ML-r2SCAN predicts that a dilute Mn solute in Ru [P63/mmc] has a heat of solution from its element of 0.1 eV.